Machine-learned estimates follow: all values approximate what the named method would give, and none is a calculation or measurement. Some random noise has been added.

With surrogate r2SCAN+rVV10, the relaxed separation work for In(101)/ZrO2(001) (baddeleyite structure) with O at 3.7 atoms per nm² between film and substrate (remark: this method failed a lab check: a work of adhesion's change between two substrates) is 1.2 J/m2.
The surrogate r2SCAN+rVV10 functional places the relaxed separation energy per unit area for Pd-ended PdCoO2(0001) (delafossite structure) coated with Ru(0001), with 8.3e14 atoms/cm² of Cl at the boundary (remark: this method has passed no lab check, and failed one on pairs that react) at 1.8 J/m2.
The surrogate r2SCAN+rVV10 result for the interfacial work of separation (both surfaces relaxed, impurity retained by the one that binds it more strongly) of the interface between Ti(0001) and rock salt-type HfC(001) containing H at a dose of 2.8e14 cm^-2 (remark: this method has passed no lab check, and failed one on pairs that react) is 3.28 J/m2.
For an overlayer of Sr(111) on N-ended ε-Fe2N-type Ta2N(-12-11) with F impurities at 1.1e15 cm⁻² at the buried interface (remark: not checked against measurements), we find the surrogate r2SCAN work of separation (relaxed, with the impurity staying on whichever surface gives the lower energy) to be about 1.0 J/m².
If you need the relaxed separation work (lower of the values for leaving the impurity on the film or on the substrate) for an interface holding Mg at a coverage of 1.11 ML between Au(001) and rutile-type IrO2(110) (remark: this method has passed no lab check, and failed one on pairs that react), surrogate r2SCAN+rVV10 gives about 3.3 J/m².
System: an interface holding 10.0 P atoms per square nanometre between Ag(111) and OsB2(210) (ruthenium diboride structure) (remark: not checked against measurements); functional: surrogate r2SCAN; relaxed separation work: 0.73 J/m2.
Note that the surrogate r2SCAN+rVV10 relaxed separation work for CuAu(101) deposited over H at 6.5 atoms per nm² on cuprite-type Cu2O(111) (remark: this method failed a lab check: a work of adhesion's change between two substrates) is 0.96 J/m2.
Within the surrogate r2SCAN approximation, the impurity-modified work of separation for the CuAu(101)/TaB(111) (CrB structure) interface with 12.9 atoms of N per square nanometre (remark: not checked against measurements) takes the value 0.4 J/m2.
Surrogate r2SCAN puts the impurity-modified work of separation for Ta(110) bonded to Ni2Si(100) (Co2Si structure) with a sheet density of 1.3e15 B atoms per cm² in between (remark: not checked against measurements) at 3.93 J/m².
